Estimated by a model fitted to DFT

## cubic Pt(111)/monoclinic Cu₆Sn₅(110) interface
ML-predicted r2SCAN+rVV10 results
work of separation: 3.1 J/m²

## P4/mmm NbIr(101) on F-43m InSb(110)
ML-predicted r2SCAN+rVV10 results
remark: this method failed a lab check: work of separation
work of separation: 1.8 J/m²

## cubic ScRh₃(111)/tetragonal NbBO₄(100) interface
ML-predicted r2SCAN+rVV10 results
remark: this method failed a lab check: work of separation
work of separation: 1.8 J/m²

## Au(001) on SiO2(0001) (quartz structure)
ML-predicted r2SCAN+rVV10 results
remark: this method failed a lab check: a work of adhesion's change between two substrates
work of separation: 0.4 J/m²

## Al₃Sc(111) on top of N-terminated Ti₃AlN(001)
ML-predicted r2SCAN+rVV10 results
remark: this method has passed no lab check, and failed one on pairs that react
work of separation: 2.5 J/m²

## cubic HfN(100)/cubic PrCd(110) interface
ML-predicted r2SCAN+rVV10 results
work of separation: 1.9 J/m²

## Fe(110) on top of NiSi(210)
ML-predicted r2SCAN+rVV10 results
remark: this method has passed no lab check, and failed one on pairs that react
work of separation: 3.6 J/m²

## hexagonal TaGe₂(10-10)/hexagonal YCu₅(10-10) interface
ML-predicted r2SCAN+rVV10 results
work of separation: 3 J/m²

## Pbca PdS2(001) on F-43m GaP(110)
ML-predicted r2SCAN+rVV10 results
work of separation: 0.3 J/m²

## Au(001) on Ta3N5(110) (pseudobrookite structure)
ML-predicted r2SCAN+rVV10 results
remark: this method failed its lab check
work of separation: 1.1 J/m²

## orthorhombic Ni₂Si(101)/rhombohedral SnSb₂Te₄(0001) interface
ML-predicted r2SCAN+rVV10 results
remark: this method failed a lab check: work of separation
work of separation: 1.3 J/m²

## hexagonal Pd₂Si(0001)/cubic SrCl₂(111) interface
ML-predicted r2SCAN+rVV10 results
remark: this method failed a lab check: work of separation
work of separation: 0.5 J/m²